Machine-learning estimates, not calculations

Si occupying one C site and one Mn atom in place of a host C atom on neighbouring sites in diamond (C) was studied in ML-HSE06, where its Fermi-level-dependent binding energy at mid-gap equals -0.73 eV. Within ML-estimated HSE06, As occupying one Hf site and the Be_Hf substitutional defect on neighbouring sites in monoclinic HfO2 (remark: shallow levels aren't counted) is found to have a thermodynamic charge transition level (-1/-3) from the valence band of 3.68 eV. The S-on-C substitution with one As atom in place of a host Si atom as its nearest neighbour in 4H-SiC [P63mc] was studied in ML-estimated HSE06, where its binding energy (positive if they attract) (As_Si(+1) + S_C(0) → As_Si–S_C(+1)) equals 1.05 eV. Within estimated HSE06, a nearest-neighbor pair of substitutional Fe on the Sn sublattice and a Be_Sn substitution in tetragonal SnO is found to have a binding energy in the neutral charge state of 0.32 eV. A nearest-neighbor pair of Mg in place of one Zn atom and Ga at a Zn site in wurtzite ZnO was studied in ML-estimated HSE06, where its energy released by the reaction Ga_Zn(+1) + Mg_Zn(0) → Ga_Zn–Mg_Zn(+1) equals -0.02 eV. Within ML-HSE06, Li on Zr's site next to interstitial Cu in monoclinic ZrO2 [P21/c] is found to have a binding energy of the complex formed via Li_Zr(-3) + Cu_i(+1) → Li_Zr–Cu_i(-2) of 1.66 eV. The W_Ga substitutional defect adjacent to a single O atom replacing N in wurtzite GaN was studied in ML-HSE06 (remark: shallow levels aren't counted), where its transition level below conduction band (+3/+2) equals 2.1 eV. A complex of the Nb-on-Si substitution and an extra H atom between lattice sites at nearest-neighbour separation in α-quartz SiO2 was studied in ML-HSE06, where its binding energy (attraction positive) for Nb_Si(-1) + H_i(-1) → Nb_Si–H_i(-2) equals -0.11 eV. A complex of a Sn_La substitution and an oxygen interstitial in hexagonal La2O3 [P-3m1] was studied in ML-HSE06 (remark: shallow levels aren't counted), where its +1/-1 ionization level above the VBM equals 1.87 eV. Within ML-estimated HSE06, interstitial Ta in charge state +2 in Al2O3 (θ-phase) is found to have a migration barrier of 1.58 eV. C replacing a N atom paired with a Cu atom occupying a B site in c-BN was studied in estimated HSE06 (remark: shallow levels aren't counted), where its ε(0/-1) − E_V equals 1.45 eV. A complex of interstitial lithium and a lithium interstitial in germanium was studied in surrogate HSE06, where its binding energy with the Fermi level at mid-gap equals -0.24 eV. Within ML-predicted HSE06, the first-neighbour pair formed by the Ga monovacancy and an interstitial Cu atom in β-Ga2O3 is found to have an association energy for v_Ga(-1) + Cu_i(+2) → v_Ga–Cu_i(+1) of 2.91 eV. Mg-site P with an adjacent Mg vacancy [+1] in MgO (rock-salt) was studied in ML-r2SCAN, where its hopping barrier for long-range diffusion equals 3.15 eV. A nearest-neighbor pair of a Ni atom at an interstitial site and Se in place of one As atom in zinc-blende GaAs [F-43m] was studied in ML-predicted HSE06, where its binding energy, neutral complex from neutral partners equals 0.04 eV. A nearest-neighbor pair of potassium in place of one zinc atom and boron at a zinc site in zinc-blende ZnTe was studied in ML-estimated HSE06, where its reaction energy gain for B_Zn(+1) + K_Zn(-1) → B_Zn–K_Zn(0) equals 0.74 eV.